Learned estimates of DFT results (not simulated directly):

ML-r²SCAN predicts that a neutral Rh monovacancy in As2GaRh3 [Pnma] (Rh-rich) has a ΔEf of 1.29 eV.
ML-r²SCAN gives a neutral O monovacancy in Ca2HfO6Ti [Fm-3m] (O-rich) a ΔEf of 6.21 eV.
ML-r²SCAN predicts that a neutral Al monovacancy in Al8B4O21Zn3 [P3_2] (Al-rich) has a ΔEf of 12.58 eV.
ML-r²SCAN predicts that a neutral Br monovacancy in Br4K2Zn [Pnma] (Br-rich) has a ΔEf of 3.25 eV.
ML-r²SCAN predicts that a neutral Mn monovacancy in Ga2MnS3Te [P1] (Mn-rich) has a ΔEf of 3.42 eV.
ML-HSE06 gives a neutral Ag monovacancy in Ag5S4Y [Cmce] (Ag-rich) a ΔEf of 0.49 eV.
ML-r²SCAN predicts that a neutral Pa monovacancy in Ba2O6PaRh [Fm-3m] (Pa-rich) has a ΔEf of 11.92 eV.
ML-r²SCAN gives a neutral Hf monovacancy in Hf2O7W [P1] (Hf-rich) a ΔEf of 15.07 eV.
ML-r²SCAN predicts that a neutral O monovacancy in Ba6OS15Ti5 [C222_1] (O-rich) has a ΔEf of 5.02 eV.
ML-r²SCAN predicts that a neutral N monovacancy in HfN4Ti3 [R-3m] (N-rich) has a ΔEf of 3.08 eV.
ML-r²SCAN gives a neutral O monovacancy in IO6Ra2Rb [R-3] (O-rich) a ΔEf of 2.36 eV.
ML-r²SCAN+rVV10 gives a neutral Ge vacancy in Ge8Te7O [R3m] (Ge-rich) a ΔEf of -0.14 eV.